These calculated values have been blurred a little, so none is exact

approximate HSE06 predicts that a substitutional phosphorus impurity at the nitrogen site adjacent to a gallium interstitial (P_N–Ga_i) in wurtzite GaN in P63mc has a binding energy (P_N (q = 0) + Ga_i (q = +1) -> (P_N–Ga_i) (q = +1), positive means attraction) of 0.73 eV.

approximate HSE06 predicts that B on Si's site next to interstitial Mn in diamond cubic Si in Fd-3m has a binding energy (B_Si (q = -1) + Mn_i (q = +2) -> (B_Si–Mn_i) (q = +1), positive means attraction) of 1.08 eV.

approximate HSE06 predicts that a substitutional aluminum impurity at the hafnium site adjacent to lithium at an interstitial site (Al_Hf–Li_i) in monoclinic HfO2 (remark: the host may rearrange around Al_Hf(+1)) has a binding energy (Fermi level at the host's own trapped hole's level, positive means attraction) of 0.47 eV.

approximate HSE06 gives As on Ge's site next to C on Ge's site in diamond-cubic Ge in Fd-3m a binding energy (As_Ge (q = +1) + C_Ge (q = 0) -> (As_Ge–C_Ge) (q = +1), positive means attraction) of -0.44 eV.

approximate HSE06 gives a substitutional selenium impurity at the arsenic site adjacent to a substitutional tin impurity at the gallium site (Se_As–Sn_Ga) in ZB GaAs a binding energy (E_F at midgap, positive means attraction) of -0.25 eV.

approximate HSE06 gives a substitutional carbon impurity at the aluminum site adjacent to a substitutional gallium impurity at the aluminum site (C_Al–Ga_Al) in sapphire (Al2O3) (remark: C_Al–Ga_Al(-5) can rearrange into a lower defect; C_Al–Ga_Al(-5) has rearranged away from the named sites; the host may rearrange around C_Al–Ga_Al(-5); some electrons of C_Al–Ga_Al(-5) may be the host's own; C_Al–Ga_Al(-5) may not be converged; the host may rearrange around C_Al(-3); some electrons of Ga_Al(-2) may be the host's own) a binding energy (C_Al (q = -3) + Ga_Al (q = -2) -> (C_Al–Ga_Al) (q = -5), positive means attraction) of 1.34 eV.

approximate HSE06 gives a substitutional aluminum impurity at the boron site adjacent to a substitutional carbon impurity at the boron site (Al_B–C_B) in hexagonal BN (remark: some electrons of Al_B–C_B(-2) may be the host's own; the host may rearrange around Al_B–C_B(-2)) a trap level E_t − E_v (2-/-) of 5.92 eV.

approximate HSE06 predicts that a substitutional lithium impurity at the zinc site adjacent to hydrogen at an interstitial site (Li_Zn–H_i) in sphalerite ZnSe has a binding energy (neutral defects, positive means attraction) of 3.47 eV.

approximate HSE06 gives a substitutional fluorine impurity at the oxygen site adjacent to a beryllium vacancy defect (F_O–Vac_Be) in wurtzite BeO in P63mc a trap level E_t − E_v (+/2+) of 0.45 eV.

approximate HSE06 predicts that a substitutional nitrogen impurity at the oxygen site adjacent to a substitutional titanium impurity at the zirconium site (N_O–Ti_Zr) in monoclinic ZrO2 in P21/c has a trap level E_t − E_v (3+/4+) of 1.05 eV.

approximate HSE06 gives diffusion of interstitial hafnium in wurtzite AlN in P63mc (q=+2) a migration energy in the (0 0 1) plane of 2.42 eV.

approximate HSE06 gives Ge on La's site next to Y on La's site in hexagonal La2O3 in P-3m1 (remark: Ge_La–Y_La(-1) has rearranged away from the named sites; the host may rearrange around Ge_La–Y_La(-1)) a trap level E_t − E_v (-/+) of 3.15 eV.